Machine-learning estimates, not calculations

P63/mmc Hf(0001) on Pna21 CdP2(100) by ML-estimated r²SCAN+rVV10 (remark: this method failed a lab check: work of separation) => work of separation 2.19 J/m²
cubic KBr(110) covered by PbFCl-type BaHBr(001) by ML-estimated r²SCAN+rVV10 => work of separation 0.3 J/m²
tetragonal CdAs2(100) covered by InSe(0001) [P6_3/mmc] by ML-estimated r²SCAN+rVV10 => work of separation 0.38 J/m²
NiAl(110) on ScB2(10−11) (aluminium diboride structure) by ML-estimated r²SCAN+rVV10 (remark: this method has passed no lab check, and failed one on pairs that react) => work of separation 3.06 J/m²
hexagonal ZnO(0001)A covered by antifluorite Na2O(111) by ML-estimated r²SCAN+rVV10 => work of separation 1.24 J/m²
Fm-3m Cu(111) on I41/amd YSi2(103) by ML-estimated r²SCAN+rVV10 => work of separation 2.39 J/m²
cubic NaBr(110) covered by tetragonal InGaP2(112) [zincblende (110)] by ML-estimated r²SCAN+rVV10 => work of separation 0.64 J/m²
hcp Os(0001) covered by cubic ScAl3(111) by ML-estimated r²SCAN+rVV10 => work of separation 4.2 J/m²
cubic LaSn3(100) covered by cubic FeNi3(100) by ML-estimated r²SCAN+rVV10 => work of separation 3.33 J/m²
tetragonal BaWO4(001) covered by tetragonal Bi2OS2(001) by ML-estimated r²SCAN+rVV10 => work of separation 0.6 J/m²
rock-salt ThSe(100) covered by cubic MgAg(110) by ML-estimated r²SCAN+rVV10 => work of separation 1.06 J/m²
rhombohedral BiI3(0001) covered by cubic BaF2(111) by ML-estimated r²SCAN+rVV10 => work of separation 0.26 J/m²
TiO2(101) [I4_1/amd] covered by CsCl-type YbIn(110) by ML-estimated r²SCAN+rVV10 (remark: this method failed a lab check: work of separation) => work of separation 1.77 J/m²
P4/mmm TiAl(101) on R3m Sb2TeSe2(0001) by ML-estimated r²SCAN+rVV10 (remark: this method failed a lab check: work of separation) => work of separation 1 J/m²
tetragonal LaOF(100) covered by pyrochlore Gd2Sn2O7(110) by ML-estimated r²SCAN+rVV10 => work of separation 0.92 J/m²
orthorhombic AuSn4(010) covered by MoSi2-type TaNi2(001) by ML-estimated r²SCAN+rVV10 => work of separation 2.58 J/m²